Rough figures, taken from calculations and perturbed at random

Q: What does approximate HSE06 give for the nearest-neighbour configuration of a single Ba atom replacing Hf and interstitial Cu in monoclinic HfO2 (remark: the host may rearrange around Ba_Hf(0))?
A: The binding energy associated with Ba_Hf(0) + Cu_i(+2) → Ba_Hf–Cu_i(+2) is -0.22 eV.

Q: What does approximate HSE06 give for the nearest-neighbour pair of substitutional N on the O site and F on the O sublattice in theta-Al2O3?
A: The defect-pair binding energy for F_O(+1) + N_O(+1) → F_O–N_O(+2) is -0.34 eV.

Task: estimate the approximate HSE06 result for Au on the Si sublattice and one Se atom in place of a host Si atom side by side in diamond cubic Si [Fd-3m].
Answer: binding energy for Au_Si(-1) + Se_Si(0) → Au_Si–Se_Si(-1) 2.09 eV

Task: estimate the approximate HSE06 result for F at an O site next to a Zr vacancy in monoclinic ZrO2 [P21/c] (remark: the host may rearrange around F_O–v_Zr(0); F_O–v_Zr can rearrange into a lower defect; the host may rearrange around v_Zr(-1); v_Zr can rearrange into a lower defect).
Answer: binding energy (positive if they attract) (F_O(+1) + v_Zr(-1) → F_O–v_Zr(0)) 0.91 eV

Q: What does approximate HSE06 give for a strontium atom occupying a hafnium site beside carbon replacing an oxygen atom in Hf0.5Zr0.5O2 in hafnia's polar orthorhombic form, with Hf and Zr in alternate (001) planes?
A: The binding energy of the complex formed via C_O(-2) + Sr_Hf(-2) → C_O–Sr_Hf(-4) is -1.38 eV.

Task: estimate the approximate HSE06 result for S on O's site next to Sn on Si's site in α-quartz SiO2 (remark: S_O–Sn_Si(+3) may not be converged; S_O(+2) may not be converged; the host may rearrange around S_O(+2)).
Answer: reaction energy gain for S_O(+2) + Sn_Si(0) + h⁺ → S_O–Sn_Si(+3) 3.15 eV

Q: What does approximate HSE06 give for Sc on Si's site next to a vacancy of Si in 4H-SiC (remark: Sc_Si–v_Si(0) can rearrange into a lower defect; the host may rearrange around Sc_Si–v_Si(0); Sc_Si–v_Si can rearrange into a lower defect; v_Si can rearrange into a lower defect)?
A: The binding energy (positive if they attract) (between neutral defects) is 1.02 eV.

Q: What does approximate HSE06 give for substitutional Al on the Ga sublattice next to a Ga interstitial in wurtzite GaN (remark: Al_Ga–Ga_i(+3) has rearranged away from the named sites)?
A: The binding energy (positive if they attract) (Al_Ga(0) + Ga_i(+3) → Al_Ga–Ga_i(+3)) is 0.6 eV.